# Properties predicted by machine learning for materials that may not exist (not first-principles results)

Task: estimate the ML-r²SCAN on a learned potential's paths result for O vacancy (v_O) diffusion in hexagonal La6PtO2 (P-62m) (path: the easiest).
Answer: migration barrier 1.73 eV

Task: estimate the ML-r²SCAN+rVV10 with HSE06 band edges result for rhombohedral LiCoO2(10-14) covered by cubic CaO(100), fit 2.
Answer: valence offset (film less substrate) -0.18 eV

Task: estimate the ML model of the study of a defect (r²SCAN, against HSE06's band edges) result for an Y-for-Er substitution (YEr) in olivine Er2ZnS4 (remark: further charges may be stable).
Answer: defect's formation energy in mid-gap, under the growth that favours it -0.04 eV

Q: What does an ML model of the study of adsorption in HSE06+D4 (starting from r²SCAN's structures) give for cubic CoPtAl2(100) (Fm-3m)?
A: The adsorption energy of OH by HSE06+D4 is -1.30 eV.

Q: What does ML-r²SCAN+D3 give for a-GaSbS (atomic ratio Ga:Sb:S = 23:21:56) (remark: a learned potential made the glass)?
A: The formation energy is -0.45 eV/atom.

Task: estimate the ML model of a dielectric-dependent hybrid+SOC result for the PbTiO3/KSbO3 heterojunction, coherently strained to (001)-oriented GdScO3 (remark: this method failed a lab check).
Answer: electron barrier from the first layer into the second -2.29 eV

Task: estimate the ML-r²SCAN result for a dilute Ga solute in Al (I4/mmm).
Answer: heat of solution from its element 0.27 eV

Task: estimate the ML-HSE06+SOC result for the Hg0.3125Zn0.4375Mg0.25S/AlAs0.1875P0.5625Sb0.25 heterojunction, coherently strained to (110)-oriented Ge (remark: this method failed a lab check).
Answer: electron barrier from the first layer into the second 0.52 eV